Estimates for ideal, clean interfaces

According to estimated r²SCAN+rVV10, a ZrPtGe(001) [Pnma]/Pt<sub>2</sub>Ge<sub>3</sub>(001) [Pnma] junction has a work of separation of 2.5 J/m².
At the estimated r²SCAN+rVV10 level, a BeF<sub>2</sub>(10-10) [P3<sub>1</sub>21]/ZnSiO<sub>3</sub>(100) [C2/c] junction shows a work of separation of 0.9 J/m².
At the estimated r²SCAN+rVV10 level, a TiSi<sub>2</sub>(001) [Fddd]/CaZn<sub>2</sub>P<sub>2</sub>(0001) [P-3m1] junction (remark: this method failed a lab check: work of separation) shows a work of separation of 1.4 J/m².
At the estimated r²SCAN+rVV10 level, a ZrRu(110) [Pm-3m]/Ta<sub>2</sub>Te<sub>3</sub>(20-1) [C2/m] junction shows a work of separation of 1.5 J/m².
At the estimated r²SCAN+rVV10 level, P-6m2 MoP(10-11) on Pm-3m K3AuO(100) (remark: this method failed a lab check: work of separation) shows a work of separation of 0.8 J/m².
According to estimated r²SCAN+rVV10, a Bi<sub>2</sub>Te<sub>3</sub>(0001) [R-3m]/ThCl<sub>4</sub>(100) [I4<sub>1</sub>/amd] junction has a work of separation of 0.2 J/m².
According to estimated r²SCAN+rVV10, I-42d ZnSnP2(100) on Fd-3m Ge(100) has a work of separation of 1.4 J/m².
At the estimated r²SCAN+rVV10 level, P63/mmc Mg(0001) on P63/mmc Ru2B3(10-10) shows a work of separation of 2.9 J/m².
According to estimated r²SCAN+rVV10, a MoSi<sub>2</sub>(001) [I4/mmm]/LaRh(010) [Cmcm] junction has a work of separation of 2.6 J/m².
According to estimated r²SCAN+rVV10, a KPrS<sub>2</sub>(10-14) [R-3m]/RbTbS<sub>2</sub>(10-14) [R-3m] junction has a work of separation of 1 J/m².
According to estimated r²SCAN+rVV10, an AlAs(110) [F-43m]/NaI(110) [Fm-3m] junction has a work of separation of 0.3 J/m².
At the estimated r²SCAN+rVV10 level, a Pt<sub>2</sub>Si(100) [I4/mmm]/MgCl<sub>2</sub>(0001) [P-3m1] junction (remark: this method failed a lab check: work of separation) shows a work of separation of 0.3 J/m².
At the estimated r²SCAN+rVV10 level, a Co(10-10) [P6<sub>3</sub>/mmc]/HfH<sub>2</sub>(112) [I4/mmm] junction shows a work of separation of 3.4 J/m².
According to estimated r²SCAN+rVV10, a Cs(110) [Im-3m]/Cr<sub>2</sub>O<sub>3</sub>(0001) [R-3c] junction (remark: this method failed a lab check: work of separation) has a work of separation of 1.6 J/m².
At the estimated r²SCAN+rVV10 level, C2/m BaBiO3(111) on F-43m ScNiBi(110) shows a work of separation of 3 J/m².
According to estimated r²SCAN+rVV10, a HfRu(110) [Pm-3m]/Hf<sub>3</sub>AlN(010) [Cmcm] junction has a work of separation of 4.7 J/m².